Machine-learning estimates, not calculations

| Formula | Theory | Remark | Work of separation [J/m^2] |
|---|---|---|---|
| Ag(001) on LaOCl(001) (matlockite structure) | ML-estimated r²SCAN+rVV10 | this method failed a lab check: a work of adhesion's change between two substrates | 0.46 |
| film of trimolybdenum silicide (100) on strontium telluride (100) | ML-estimated r²SCAN+rVV10 | this method failed a lab check: work of separation | 1.4 |
| Pb(111) on Ta2C(0001) (anti-CdI2 structure) | ML-estimated r²SCAN+rVV10 | this method has passed no lab check, and failed one on pairs that react | 2.69 |
| film of zinc selenide (100) on cubic strontium zirconate (100) | ML-estimated r²SCAN+rVV10 | - | 1.18 |
| Pm-3m Ni3Si(111) on P4/nmm HfSiS(001) | ML-estimated r²SCAN+rVV10 | - | 1.28 |
| film of Ta2AlC(0001) on dinickel boride (101) | ML-estimated r²SCAN+rVV10 | - | 5.37 |
| film of indium monoselenide (0001) [P63/mmc] on trigonal lanthanum oxide (01-11) | ML-estimated r²SCAN+rVV10 | - | 0.38 |
| film of copper monotelluride (001) on gold(100) | ML-estimated r²SCAN+rVV10 | - | 0.89 |
| film of Co2FeAl(111) on Ba2ZnSb2(110) | ML-estimated r²SCAN+rVV10 | this method failed a lab check: work of separation | 1.76 |
| P63mc GaN(10-10) on P63/mmc Na3Sb(10-10) | ML-estimated r²SCAN+rVV10 | - | 0.92 |
| film of erbium(0001) on yttrium tetraboride (100) | ML-estimated r²SCAN+rVV10 | - | 3.08 |
| P63/mmc Pm(0001) on P63/mmc Mo2GaC(10-10) | ML-estimated r²SCAN+rVV10 | - | 2.82 |
| film of YbIn(110) on chromium(111) | ML-estimated r²SCAN+rVV10 | - | 2.33 |
| P63/mmc Ta4AlC3(0001) on R-3m Ba3Nb2O8(01-15) | ML-estimated r²SCAN+rVV10 | this method failed a lab check: work of separation | 1.62 |
| platinum(001)/molybdenum monoboride (110) interface | ML-estimated r²SCAN+rVV10 | this method has passed no lab check, and failed one on pairs that react | 4.54 |
| P-6m2 WN(0001) on I41/amd YSi2(001) | ML-estimated r²SCAN+rVV10 | - | 4.34 |
| film of copper indium telluride (103) on boron phosphide (110) | ML-estimated r²SCAN+rVV10 | - | 0.87 |
| film of cobalt monogermanide (001) on thallium chloride (110) | ML-estimated r²SCAN+rVV10 | this method failed a lab check: work of separation | 1.22 |
| film of pentatitanium trisilicide (10-10) on TiPtGe(110) | ML-estimated r²SCAN+rVV10 | this method failed a lab check: work of separation | 3.85 |
| film of thorium dioxide (110) on ruthenium diarsenide (001) | ML-estimated r²SCAN+rVV10 | - | 1.4 |
| Fm-3m Rh(110) on Cmcm YSi(001) | ML-estimated r²SCAN+rVV10 | - | 4.25 |
| film of Ti3Se4(10-10) on yttrium orthovanadate (100) | ML-estimated r²SCAN+rVV10 | this method failed a lab check: work of separation | 1.28 |
| film of AlB2-type yttrium disilicide (10-10) on zinc hexafluorostannate (11-20) | ML-estimated r²SCAN+rVV10 | this method failed a lab check: work of separation | 0.75 |
| Ce(001) on TaSi2(0001) (C40 structure) | ML-estimated r²SCAN+rVV10 | this method has passed no lab check, and failed one on pairs that react | 3.05 |